Machine-learning estimates, not calculations

With ML-predicted r²SCAN+rVV10, we obtain for FeB-type ZrGe(001) grown on trigonal La2O3(0001) (remark: this method failed a lab check: work of separation) a W_sep of 1.66 J m⁻².
Calculations on hexagonal AlN(10-10) grown on orthorhombic ScAlN2(100) [wurtzite (11-20)] with ML-predicted r²SCAN+rVV10 yield a W_sep of 2.08 J m⁻².
Calculations on rock-salt CdO(100) grown on cubic ZnS(100) with ML-predicted r²SCAN+rVV10 yield a W_sep of 0.98 J m⁻².
With ML-predicted r²SCAN+rVV10, we obtain for rhombohedral PdCoO2(01-12) grown on cubic RbCl(100) (remark: this method failed a lab check: work of separation) a W_sep of 0.46 J m⁻².
Calculations on Tl(0001)/VB(101) with ML-predicted r²SCAN+rVV10 (remark: this method has passed no lab check, and failed one on pairs that react) yield a W_sep of 1.74 J m⁻².
With ML-predicted r²SCAN+rVV10, we obtain for cubic Mo3Si(100) grown on tetragonal Nb5Se4(110) a W_sep of 2.14 J m⁻².
Calculations on bcc Mo(100) grown on hexagonal GaS(0001) with ML-predicted r²SCAN+rVV10 (remark: this method failed a lab check: work of separation) yield a W_sep of 1.69 J m⁻².
Calculations on fcc Co(100) grown on SiO2(101) [P41212] with ML-predicted r²SCAN+rVV10 (remark: this method failed a lab check: work of separation) yield a W_sep of 1.76 J m⁻².